Compound & Symmetry & Case & Functional & Isochoric heat capacity per unit volume [MJ/(m³ K)] \\
\hline
RhSbSe & P2$_{1}$3 & 300 K & ML-DFT-r2SCAN & 1.93 \\
Sr6Ga7SiTe3S15 & Cm & at 300 K & ML-r2SCAN+rVV10 & 1.47 \\
NiSc$_{2}$O$_{5}$ & Pbcn & 300 K & ML-r2SCAN+U & 2.92 \\
Ag$_{2}$BeSnSe$_{4}$ & I$\bar{4}$ & 300 K & ML-r2SCAN+rVV10 & 1.60 \\
Zn2NiGe3N6 & I4/mmm & at 300 K & ML-DFT-r2SCAN & 3.02 \\
PrK₂Cl₅ & Pnma & temp. 300 K & ML-r2SCAN+rVV10 & 1.45 \\
HoSnF$_{7}$ & P2$_{1}$/c & 300 K & ML-DFT-r2SCAN & 2.47 \\
Mg2SrIrO6 & C2/m & at 300 K & ML-DFT-r2SCAN & 2.51 \\